Machine-learning estimates, not calculations

With ML-estimated r2SCAN, we obtain for migration of the As interstitial in ordered ferroelectric Hf₀.₅Zr₀.₅O₂ (triply positive) a migration barrier of 2.01 eV.

With ML-estimated r2SCAN, we obtain for Vac_C-mediated Ni_C diffusion in rock-salt tantalum carbide a migration barrier of 3.99 eV.

With ML-r2SCAN, we obtain for Vac_Ni-mediated Y_Ni diffusion in orthorhombic nickel monosilicide a migration barrier of 2.52 eV.

With ML-r2SCAN, we obtain for migration of the N interstitial in GaP (gallium phosphide) (singly negative) a migration barrier of 1.5 eV.

Calculations on migration of the N interstitial in monoclinic hafnium oxide (triply positive) with surrogate r2SCAN yield a migration barrier of 1.9 eV.

Calculations on Vac_Cd-mediated Si_Cd diffusion in CdTe (cadmium telluride) (doubly negative) with ML-r2SCAN yield a migration barrier of 1.88 eV.

Calculations on migration of the Br interstitial in ZnTe (zinc telluride) (singly positive) with ML-predicted r2SCAN yield a migration barrier of 0.59 eV.

Calculations on Si migration by the interstitial mechanism in AlN (P63mc) (wurtzite, charge +2) with estimated HSE06 yield a migration barrier of 1.23 eV.